README: all listed values are machine-learned estimates of what the stated method would give and should not be cited as calculations or measurements. Some random noise has been added.

[ML-estimated r2SCAN+rVV10] The relaxed separation work for an overlayer of Ag(111) on La2SiO5(-101) (X1 oxyorthosilicate structure) with 1.2e15 atoms/cm² of O at the buried interface (remark: this method failed a lab check: a work of adhesion's change between two substrates) is 1.0 J/m2.
For a system consisting of a film of Sn(100) on CuAl2-type Mo2B(101) with 10.8 atoms/nm² of N at the interface (remark: not checked against measurements), the ML-estimated r2SCAN interfacial work of separation (both surfaces relaxed, impurity retained by the one that binds it more strongly) is 0.7 J/m2.
Property: binding energy (neutral pair relative to its separate neutral parts, positive if bound); system: a defect pair in SiGe, ordered as zinc blende (the real alloy is random) with the Sc_Ge substitutional defect next to a single Pt interstitial; ML-estimated HSE06 value: 3.43 eV.
Our ML-estimated HSE06 estimate of the binding energy of the added interstitial for the complex formed when the Co interstitial joins the vacancy-centred As2V cluster in Si (Fd-3m) (remark: all defects neutral) is 3.20 eV.
In this work, the separation energy per unit area (after relaxation, impurity kept on the side that minimizes the energy) for W(110) on HfO2(210) (polar orthorhombic hafnia structure) with Si at 1/2 monolayer coverage where the two meet (remark: this method failed a lab check: a work of adhesion's change between two substrates) at the ML-estimated r2SCAN+rVV10 level is 1.4 J/m2.
For reference, the ML-estimated HSE06 total complex binding energy (summed formation energies of the neutral constituents minus that of the neutral cluster) for a monovacancy with one In and one Zn substituted in its first shell in germanium is 2.21 eV.
Using ML-estimated HSE06, we find that the pair stabilization energy (energy saved by combining two neutral defects into a neutral complex) for one Zn atom in place of a host Ge atom in the first coordination shell of a single Si vacancy in SiGe, ordered as zinc blende (the real alloy is random) is 1.68 eV.
For a single Co atom replacing C and an extra vanadium atom between lattice sites on neighbouring sites in diamond, we find the ML-estimated HSE06 neutral-state binding energy to be 4.30 eV.
The binding energy (neutral pair relative to its separate neutral parts, positive if bound) obtained with ML-estimated HSE06 for W at an interstitial site and the Pt_i defect on neighbouring sites in SiGe, ordered as zinc blende (the real alloy is random) is about 0.9 eV.
Going by ML-estimated r2SCAN, the segregation energy (best interface site versus semiconductor bulk, negative values favour pile-up) for interstitial Na sitting between the amorphous Si0.9Ge0.1O2 film and the Si(001) surface (remark: an idealized interface; a learned potential made the glass) should be about -4.7 eV.
Note that the ML-estimated r2SCAN dopant segregation energy for a substitutional Al atom sitting between the TiNi2Ga film and the Si(001) surface (remark: an idealized interface) is -1.13 eV.
With exchange and correlation described by ML-estimated r2SCAN, the interfacial segregation energy (energy at the preferred interface site, taking the semiconductor interior as zero) for Te at a site normally held by Si at the interface between BeAu (relaxed from COD 1510595) and Si(001) (remark: an idealized interface) is -1.94 eV.
The ML-estimated r2SCAN+rVV10 interfacial work of separation for Co(0001) bonded to CrB-type VB(111) with N at 1/2 monolayer coverage in between (remark: this method has passed no lab check, and failed one on pairs that react) is 2.8 J/m2.
For the nearest-neighbour configuration of a single Fe interstitial and an interstitial Ti atom in InGaAs2 (remark: all defects neutral), we find the ML-estimated HSE06 defect-pair binding energy to be 2.1 eV.
In the ML-estimated r2SCAN description of Ga on a host lattice site in the interfacial region of TiGe2 (C54)/SiGe(001) (remark: an idealized interface), the best-site segregation energy is 0.1 eV.
Here the neutral-pair binding energy (positive when the pair is more stable than its separate neutral parts) for Ru at an interstitial site as a nearest neighbour of the Al_i defect in cuprite Cu2O is given by ML-estimated HSE06 as about 2.7 eV.
The ML-estimated r2SCAN result for the interfacial dopant segregation energy of an extra B atom between lattice sites at the buried interface of Pt-covered SiGe(110) (remark: an idealized interface) is -2.69 eV.
